Estimated by a model fitted to DFT

We ran surrogate r2SCAN+rVV10 on a Ti₃Se₄(10-10)/SrCl₂(110) stack (remark: this method failed a lab check: work of separation) and found that its ideal work of separation (W_sep) is 0.9 J/m^2.